Estimates, from a fitted model

For each compound: ML-estimated lattice constant a [Å]; ML-estimated characteristic Debye temperature [K]; ML-estimated bulk modulus B [GPa]; ML-estimated melting point [K]
Hf0.9Y0.1O1.925 (Fm-3m) 5.40 450 199 2552
hexagonal Ba<sub>5</sub>B<sub>5</sub>Sn (No. 187) 6.22 227 37.0 1371
Nb0.885B1.84Au0.16 (P6/mmm) 3.35 715 268 2698
cubic Mn<sub>4</sub>Be<sub>33</sub>Pt<sub>16</sub> (No. 220) 7.9 399 193 1717
CoTa1.17Nb0.83O6 (P42/mnm) 4.71 479 194 1926
cubic Tb<sub>4</sub>PdSi (No. 216) 10.8 217 65 1413
cubic Rb<sub>2</sub>SeI<sub>6</sub> (No. 225) 11.4 109 13.9 699
cubic HfSiNi<sub>3</sub> (No. 221) 6.11 381 186 1701
cubic NiHg<sub>2</sub>Hf (No. 216) 6.9 195 121 1255
tetragonal ordered Ba<sub>2.5</sub>Ca<sub>2.5</sub>Ga<sub>2</sub> (No. 104) 8.3 173 22.3 931
tetragonal CsFeTe<sub>2</sub> (No. 119) 6.03 138 17.9 1073
hexagonal TiS<sub>0.82</sub>Se<sub>1.18</sub> (No. 194) 3.45 256 41.1 1354
hexagonal Ba<sub>2</sub>K (No. 194) 7.1 99.8 6.7 696
cubic LaSn<sub>1.4</sub>Pb<sub>1.6</sub> (No. 221) 4.61 161 49.7 1235
cubic Au<sub>0.83</sub>Ga<sub>0.17</sub> (No. 225) 6.5 142 137 913
hexagonal TbInH (No. 189) 5.70 284 76 1429
tetragonal Pr<sub>3</sub>Ge<sub>2</sub>N<sub>6</sub> (No. 139) 7.1 402 134 1687
tetragonal Sr(CoSn)<sub>2</sub> (No. 139) 4.27 258 59 1317
cubic Ni<sub>0.81</sub>N<sub>1.19</sub> (No. 225) 7.0 539 174 1182
Ba4As2S (I-42d) 8.9 188 35.5 1605
tetragonal Tm<sub>2</sub>RhC<sub>2</sub> (No. 139) 3.88 317 140 1996
hexagonal RbCdAs (No. 194) 4.52 192 29.0 1075
MgS4Tm2 (Fd-3m) 11.0 277 73 1910
cubic Sm<sub>2</sub>MgGa<sub>6</sub> (No. 225) 6.22 303 70 1261
cubic Ca<sub>2</sub>FeWO<sub>6</sub> (No. 225) 6.6 441 149 1864
NaInSn2S6 (R-3m) 5.73 235 37.4 1062
hexagonal DyMnGa (No. 194) 5.09 290 74 1457
hexagonal Sc<sub>0.01</sub>Zr<sub>0.99</sub>Tc<sub>2</sub> (No. 194) 5.42 285 221 2349
tetragonal Er<sub>0.6</sub>Ho<sub>0.4</sub>Rh<sub>4</sub>B<sub>4</sub> (No. 142) 7.6 447 239 1961
tetragonal Nd<sub>2</sub>DyIO<sub>4</sub> (No. 123) 4.12 274 78 2164
rhombohedral CsNdSe<sub>2</sub> (No. 166) 4.36 199 36.3 1674
Nd2Zr3S9O36 (R-3c) 10.2 394 47.9 1037